ML-r²SCAN with HSE06's shift predicts that Hf-Zr-Ti-O glass (cation ratio Hf:Zr:Ti = 51:29:20) (remark: a learned potential made the glass; this method failed a lab check) has a predicted Tauc gap of 4.37 eV.
ML-r²SCAN with HSE06's shift predicts that amorphous Si70Ti21Ir9 oxide (remark: a learned potential made the glass; this method failed a lab check) has a predicted Tauc gap of 4.53 eV.
ML-r²SCAN with HSE06's shift predicts that amorphous La70W30 oxide (remark: a learned potential made the glass; this method failed a lab check) has a predicted Tauc gap of 4.42 eV.
ML-r²SCAN with HSE06's shift gives Sb-Ge glass (5 at.% Ge, balance Sb) (remark: a learned potential made the glass; this method failed a lab check) a predicted Tauc gap of 0.39 eV.
ML-r²SCAN with HSE06's shift gives Te-Ga-Se glass (20 at.% Ga and 8 at.% Se, balance Te) (remark: a learned potential made the glass; this method failed a lab check) a predicted Tauc gap of 0.67 eV.
ML-r²SCAN with HSE06's shift predicts that zirconium lead oxide glass (Zr₀.₈Pb₀.₂O₁.₈) (remark: a learned potential made the glass; this method failed a lab check) has a predicted Tauc gap of 4.04 eV.
ML-r²SCAN with HSE06's shift gives yttrium boron zirconium oxide glass (B/(Y+B+Zr) = 0.32, Zr/(Y+B+Zr) = 0.2) (remark: a learned potential made the glass; this method failed a lab check) a predicted Tauc gap of 5.56 eV.
ML-r²SCAN with HSE06's shift predicts that amorphous B51Ta36K13 oxide (remark: a learned potential made the glass; this method failed a lab check) has a predicted Tauc gap of 4.97 eV.
ML-r²SCAN with HSE06's shift predicts that titanium lanthanum yttrium oxide glass (La/(Ti+La+Y) = 0.21, Y/(Ti+La+Y) = 0.07) (remark: a learned potential made the glass; this method failed a lab check) has a predicted Tauc gap of 4.24 eV.
ML-r²SCAN with HSE06's shift predicts that B-Al-In-O glass (cation ratio B:Al:In = 46:45:9) (remark: a learned potential made the glass; this method failed a lab check) has a predicted Tauc gap of 5.17 eV.
ML-r²SCAN with HSE06's shift gives silicon boron phosphorus aluminum oxide glass (B/(Si+B+P+Al) = 0.28, P/(Si+B+P+Al) = 0.22, Al/(Si+B+P+Al) = 0.05) (remark: a learned potential made the glass; this method failed a lab check) a predicted Tauc gap of 7.79 eV.
ML-r²SCAN with HSE06's shift gives SiAlON glass (29 at.% Si, 10.7 at.% Al, 32.5 at.% O and 27.7 at.% N) (remark: a learned potential made the glass; this method failed a lab check) a predicted Tauc gap of 5.26 eV.